Neural-network predictions for known or invented materials (not simulated directly).

Calculations on ZnMn3Cr4O12 in Im-3 with ML-HSE06 hybrid DFT yield a predicted electronic band gap of 0.09 eV.

With ML-r2SCAN+rVV10, we obtain for NbOCl3 in C2 (at 300 K) an isotopically pure lattice thermal conductivity of 2.32 W m-1 K-1.

Calculations on Sr8NbO9 in P2/m with ML-r2SCAN meta-GGA yield a plasma frequency ω_p of 1.49 eV.

Calculations on glassy Ge0.27As0.16Te0.14Se0.43 with ML-r2SCAN meta-GGA (remark: a learned potential made the glass) yield a static dielectric constant ε_0 of 12.8.

Calculations on rhombohedral B6As(10-11) on a SiC(110) [F-43m] substrate with ML-r2SCAN+rVV10 with HSE06 band edges yield a valence band step from SiC to B6As of 0.04 eV.

With ML-r2SCAN+rVV10, we obtain for a Bi(0001) coating on CuAl2-structured Ta2Si(112) (remark: this method failed a lab check) a work of separation (WoS) of 1.59 J/m^2.

Calculations on glassy Zr0.29Ge0.06Te0.55S0.1 with ML-r2SCAN with HSE06's shift (remark: a learned potential made the glass; this method failed a lab check) yield a predicted band gap energy by the Tauc method of 1.16 eV.

Calculations on the diamond(110)/ScSi interface with ML-r2SCAN meta-GGA yield an interface energy of 3.43 J/m^2.

With an ML model of the study of a defect (r2SCAN+rVV10, against HSE06's band edges), we obtain for the S_i defect in SiTeSe in Pnna (remark: further charges may be stable) a defect formation energy at mid-gap under the most favorable growth conditions of 1.20 eV.

With ML-r2SCAN+rVV10, we obtain for an In(101) coating on FeSi-structured RhSi(110) (remark: this method failed a lab check) a work of separation (WoS) of 1.65 J/m^2.

Calculations on the O-terminated diamond(001)/Ti3AlC2 interface with ML-r2SCAN with HSE06 band edges (remark: this method failed a lab check) yield a barrier height Φ_Bn of 3.60 eV.

Calculations on Tl2Pa2S5 in Cmce with ML-r2SCAN+rVV10 yield a predicted electronic band gap of 0.00 eV.

Calculations on amorphous Mo68B15Nb9Cr8 with ML-r2SCAN meta-GGA (remark: a learned potential made the glass) yield an energy of formation from the elements of 0.19 eV atom⁻¹.

With ML-HSE06 hybrid DFT, we obtain for the Cu_Mg defect in ordered Mg0.25Cd0.75S in P-43m (remark: further charges may be stable) a (0/-1) CTL above the VBM of 1.29 eV.

With ML-r2SCAN meta-GGA, we obtain for ordered CdTe0.25S0.75 in P-43m a predicted electronic band gap of 1.12 eV.

With ML-r2SCAN+D4, we obtain for RbLi3S2 in C2/m a bulk modulus B of 30.2 GPa.

With ML-HSE06 with spin-orbit coupling, we obtain for Sc2Sb in P4/nmm a predicted electronic band gap of 0.00 eV.

With an ML model of the study of a defect (r2SCAN, against HSE06's band edges), we obtain for interstitial F in Sn3GeO8 in Immm (remark: further charges may be stable) a defect formation energy at mid-gap under the most favorable growth conditions of 3.17 eV.

With ML-r2SCAN meta-GGA, we obtain for Co6Sc2B4O15 in P-1 a hole effective mass m_h* of 13.2 m0.

With an ML model of a dielectric-dependent hybrid with spin–orbit coupling, we obtain for BiGaO3/LaSc0.5Al0.5O3 (substrate: PrScO3(001)) (remark: this method failed a lab check) a conduction band step from BiGaO3 to LaAl0.5Sc0.5O3 of 2.28 eV.

With ML-r2SCAN meta-GGA, we obtain for Sc5P2 in C2/c a bulk modulus B of 83 GPa.

With an ML model of a dielectric-dependent hybrid with spin–orbit coupling, we obtain for NaTaO3/KTaO3 (substrate: BaTi0.25Ge0.75O3(001)) (remark: this method failed a lab check) a conduction band step from NaTaO3 to KTaO3 of -0.41 eV.

With ML-r2SCAN meta-GGA, we obtain for Pd8CuGe2 in Immm a plasma frequency ω_p of 4.37 eV.

Calculations on a neutral As vacancy in NaAsS2 in C2/m (As-rich) with ML-r2SCAN+rVV10 yield a defect formation energy of 1.59 eV.

Calculations on As vacancy in Zn2Si2AsP3 in C2 with ML-HSE06 hybrid DFT (remark: further charges may be stable) yield a (+1/0) CTL above the VBM of 0.77 eV.

With ML-r2SCAN meta-GGA, we obtain for the hexagonal ErPdAl (11-21) surface an electron work function of 3.83 eV.

Calculations on the N_O defect in Bi2ZnZrO6 in R3 (in the growth that favours it most) with ML-r2SCAN with HSE06 band edges (remark: further charges may be stable) yield a formation energy for E_F in the middle of the band gap of 2.77 eV.

Calculations on Pt on Sn's site in SnS2 in P63mc with ML-HSE06 hybrid DFT (remark: further charges may be stable) yield a (0/-1) CTL above the VBM of 2.16 eV.

With ML-r2SCAN+rVV10, we obtain for BL Pd2TlSe3 (remark: this method failed a lab check) an interlayer separation energy of 0.526 J/m^2.

With ML-r2SCAN+rVV10, we obtain for BaMg2BiSb in P3m1 an effective mass of electrons of 0.37 m0.

Calculations on Ba3La7As35PtW14 in P4mm with ML-r2SCAN+rVV10 yield a formation energy of -0.58 eV atom⁻¹.

With ML-r2SCAN meta-GGA, we obtain for crystalline ZrC on amorphous Al2O3 (remark: a learned potential made the glass; this method failed a lab check) a Φ_m,eff of 4.32 eV.